ScGe/ZnO(10-10) stack / ML-r²SCAN with HSE06 band edges (remark: this method failed a lab check) / Schottky barrier height for electrons: -0.30 eV
AgLiHgGeS4 in I-4, Li vacancy / ML-r²SCAN with HSE06 band edges (remark: further charges may be stable) / transition level ε(0/−) measured from the VBM: 0.25 eV
tetragonal BiGe2Sr2 in P4/mbm, (310) surface plane / ML-r²SCAN / surface energy per unit area: 0.54 J m-2
Nb5Si3 on AlAs(001) / ML-r²SCAN with HSE06 band edges (remark: this method failed a lab check) / Schottky barrier height for electrons: 0.82 eV
monoclinic Cu7Ge8N8O8Tl in Cm / ML-r²SCAN / CBM effective mass: 0.77 m_0
MnPdNdO6 in C2/c / ML-HSE / high-frequency dielectric constant ε∞: 6.97
TaN(100) contact to monolayer phosphorene / ML-r²SCAN+rVV10 with HSE06 band edges (remark: this method failed a lab check) / Schottky barrier height for electrons: 0.36 eV
cubic Cu2O4Si in Fd-3m / ML-DD-r²SCANH / predicted E_gap: 3.32 eV
WO3(010) with a CoAl(110) overlayer / ML-r²SCAN+rVV10 with HSE06 band edges / Schottky barrier height for electrons: -0.10 eV
rhombohedral Mg(OH)2·H2O in R3 / ML-r²SCAN / G: 23.9 GPa
orthorhombic Li3BS3 (lithium orthothioborate) in Pnma, Li-site vanadium, in the growth that favours it most / ML-r²SCAN with HSE06 band edges (remark: further charges may be stable) / defect formation energy with EF halfway between the VBM and CBM: 2.26 eV
amorphous Mg23Ga77 / ML-r²SCAN+rVV10 (remark: a learned potential made the glass) / gravimetric density: 5.03 g/cm3